GaScO3 (Pnma) was studied in ML-r2SCAN, where its electronic dielectric permittivity ε_el (r2SCAN meta-GGA) equals 4.5. Within ML-r2SCAN+rVV10, amorphous Si18.3Zr8.7Ti6.3O66.7 (remark: a learned potential made the glass) is found to have a formation energy of -3.2 eV atom⁻¹.